- amorphous Y0.7Si0.3O1.65 on GaN: ML-r2SCAN with hybrid band edges (remark: a learned potential made the glass; this method failed a lab check) conduction band discontinuity ΔEc (positive if higher in Y0.7Si0.3O1.65) 2.25 eV
- ScNbFeMn3 [R3m]: ML-r2SCAN bulk modulus K 96 GPa